Estimates, from a fitted model

For each compound: ML-estimated band gap [eV]; ML-estimated total thermal conductivity [W m⁻¹ K⁻¹]; ML-estimated θ_D [K]
lanthanum dicyanamide, 4.60 4.9 330
CsNiCl₂.₅₅F₀.₄₅, 3.60 0.9 190
La1.84Ce0.16CuO4, 2.04 3.2 410
Zn₀.₁Cd₁.₉NF, 2.44 3.3 280
Pb₀.₆₉Ir₂.₃₁Se₄, 0.50 2.5 230
Cu₀.₇₅Be₀.₂₅WO₄, 2.58 3.0 380
InP₀.₉Sb₀.₁, 1.12 14 290
FeNb₂S₆, 0.89 6.3 290
Si₀.₈Ti₀.₂Se₃, 1.30 1.2 180
Sm₁.₅Nd₀.₅EuBeO₅, 2.69 2.2 400
O₁₁P₂PbSb₂, 3.70 3.0 380
SrTa₀.₆Nb₀.₄O₂N, 1.99 3.4 470
Ba₃ClFeSe₄, 1.34 0.8 200
GeIn₂Se, 0.52 2.7 210
Rb2PPd3Se6, 1.49 1.0 150
K2WI6, 1.11 0.67 100
Li₂MgO₈S₂, 8.20 2.0 500
PrHo₂.₂₅Er₀.₇₅S₆, 2.07 1.2 280
Y0.99Eu0.01PO4, 8.57 10 560
Mg₀.₉S₀.₈₅Al₀.₁₅P₀.₁, 3.68 2.0 480
RbCuS3Br, 1.75 0.75 190
AgMgP, 0.84 2.0 320
Ba2Sc2Ga8TeSe16, 2.14 0.60 220
MnTe0.7Se0.3, 1.90 2.0 190
Cd₀.₄Hg₂.₆AsSe₄Br, 2.06 0.33 140
Y₂Ge₁.₉Si₀.₁O₇, 5.51 3.8 500
Al₃S₆Tb, 2.86 1.4 350
RbPb₂Cl₀.₅Br₄.₅, 3.54 0.31 120
Bi₂NiO₁₀TaV₂, 1.80 1.4 360
Ba₀.₃₀₇Eu₀.₆₂₂₈Y₀.₀₆₉₂Ti₁.₀₁O₂.₉₅, 1.88 2.4 510
BaCoOSe, 1.27 2.0 240
Rb2SCl6, 2.57 0.8 180